These calculated values have been blurred a little, so none is exact

Calculations on antisite Si on the C sublattice complexed with vanadium substituting for Si in 4H-carborundum (P63mc) with approximate HSE06 hybrid DFT yield a (3+/2+) thermodynamic transition level above the valence band edge of 0.31 eV. With approximate HSE06 hybrid DFT, we obtain for Nb on Hf's site next to Si on Hf's site in monoclinic HfO2 (P21/c) a (1-/2-) thermodynamic transition level above the valence band edge of 4.72 eV. With approximate HSE06 hybrid DFT, we obtain for Ca on Ga's site next to Ge on Ga's site in beta-Ga2O3 (C2/m) a (1+/0) thermodynamic transition level above the valence band edge of 0.26 eV. Calculations on substitutional Zn complexed with substitutional Zn (ZnSi–ZnSi) in elemental silicon-I with approximate HSE06 hybrid DFT yield a (1+/0) thermodynamic transition level above the valence band edge of -0.11 eV.